Approximate values from a learned model (not first-principles results)

orthorhombic Au3Co2PtSr4 in Immm, #71 was studied in ML-r2SCAN meta-GGA, where its worst-axis resistivity scaling figure of merit ρ0 × λ equals 59 ×10⁻¹⁶ Ω m². Within ML-r²SCAN+rVV10, orthorhombic NiSe5Ta in Cmcm, #63 is found to have a worst-axis resistivity scaling figure of merit ρ0 × λ of 286 ×10⁻¹⁶ Ω m². hexagonal Ca6Ge2Ru in P-62m, #189 was studied in ML-r2SCAN meta-GGA, where its worst-axis resistivity scaling figure of merit ρ0 × λ equals 80 ×10⁻¹⁶ Ω m². tetragonal Pt4Ru3Sr2Zn in P-4m2, #115 was studied in ML-r2SCAN meta-GGA, where its worst-axis resistivity scaling figure of merit ρ0 × λ equals 38.5 ×10⁻¹⁶ Ω m². Within ML-r2SCAN meta-GGA, tetragonal Hf2Mn3MoPd9 in I4_1/amd, #141 is found to have a worst-axis resistivity scaling figure of merit ρ0 × λ of 46.3 ×10⁻¹⁶ Ω m². Within ML-r2SCAN meta-GGA, Fe3Rh2Al4 in C2/m is found to have a worst-axis resistivity scaling figure of merit ρ0 × λ of 25.3 ×10⁻¹⁶ Ω m². Within ML-r2SCAN meta-GGA, V7Co3Pd5Au12 in Cm is found to have a worst-axis resistivity scaling figure of merit ρ0 × λ of 37.0 ×10⁻¹⁶ Ω m². trigonal Al3Au4Hf6Pd2Sr9 in P-3, #147 was studied in ML-r2SCAN meta-GGA, where its worst-axis resistivity scaling figure of merit ρ0 × λ equals 102 ×10⁻¹⁶ Ω m². Within ML-r2SCAN meta-GGA, orthorhombic GaInPt2 in F222, #22 is found to have a worst-axis resistivity scaling figure of merit ρ0 × λ of 33.4 ×10⁻¹⁶ Ω m². Within ML-r2SCAN meta-GGA, tetragonal Ag8La2Nb in P4/mmm, #123 is found to have a worst-axis resistivity scaling figure of merit ρ0 × λ of 33.9 ×10⁻¹⁶ Ω m². tetragonal AuLa5Pd2 in I4/mcm, #140 was studied in ML-r2SCAN meta-GGA, where its worst-axis resistivity scaling figure of merit ρ0 × λ equals 30.3 ×10⁻¹⁶ Ω m². V6Fe4IrRh3W2 in R3m was studied in ML-r2SCAN meta-GGA, where its worst-axis resistivity scaling figure of merit ρ0 × λ equals 20.8 ×10⁻¹⁶ Ω m². Within ML-r2SCAN meta-GGA, hexagonal NOS2Te4 in P6_3/mmc, #194 is found to have a worst-axis resistivity scaling figure of merit ρ0 × λ of 118 ×10⁻¹⁶ Ω m². Within ML-r2SCAN meta-GGA, hexagonal C2MgSnZr4 in P-6m2, #187 is found to have a worst-axis resistivity scaling figure of merit ρ0 × λ of 74 ×10⁻¹⁶ Ω m². tetragonal AsCaPRh2 in I4mm, #107 was studied in ML-r2SCAN meta-GGA, where its worst-axis resistivity scaling figure of merit ρ0 × λ equals 18.4 ×10⁻¹⁶ Ω m². Within ML-r2SCAN meta-GGA, rhombohedral B6NdTh12 in R-3m, #166 is found to have a worst-axis resistivity scaling figure of merit ρ0 × λ of 26.3 ×10⁻¹⁶ Ω m².